Estimated by a model fitted to DFT

Within ML-r2SCAN+rVV10, TiB(210) on a rock-salt NbN(100) substrate is found to have a work per unit area to separate the interface into two free surfaces of 4.1 J m⁻².